Estimates from a network trained on simulations for possibly hypothetical materials (not simulated directly).

With ML-r2SCAN meta-GGA, we obtain for RhIrAs6 (C2/m) an energy of formation of -0.48 eV/atom.
With ML-r2SCAN meta-GGA, we obtain for NbVRhPt intermetallic (Pmmm, orthorhombic) an energy of formation of -0.57 eV/atom.
Calculations on Li7NpTl6AgGe3Te15 (Cmcm, orthorhombic) with ML-r²SCAN+rVV10 yield an energy of formation of -0.60 eV/atom.
Calculations on ScMn6Al2Sb3O18 (Cm, monoclinic) with ML-r²SCAN+U yield an energy of formation of -2.28 eV/atom.
Calculations on MgGa2Te3Se (P1, triclinic) with ML-r²SCAN+rVV10 yield an energy of formation of -0.65 eV/atom.
Calculations on La4Rh3Bi8 (P-4m2) with ML-r²SCAN+rVV10 yield an energy of formation of -0.76 eV/atom.
With ML-r2SCAN meta-GGA, we obtain for Ba9Ti5Fe6Sn6Pt22 (R3m) an energy of formation of -0.75 eV/atom.
With ML-r2SCAN meta-GGA, we obtain for cerium zinc germanide (Ce2Zn6Ge3) (P-62m, hexagonal) an energy of formation of -0.47 eV/atom.